| compound | space group | functional | remark | result |
|---|---|---|---|---|
| tetragonal Tl2Ba2CuO6 | - | ML-r²SCAN | - | shear modulus 39.1 GPa |
| PSn2 | I4/mcm | ML-r²SCAN | - | formation energy 0.08 eV per atom |
| Ba2BC3O5N3 | R3 | ML-HSE06 | - | electronic permittivity 2.97 |
| amorphous Si65B35 oxynitride with 15% N | - | ML-r2SCAN with HSE06's shift | a learned potential made the glass; this method failed a lab check | predicted Tauc gap 6.01 eV |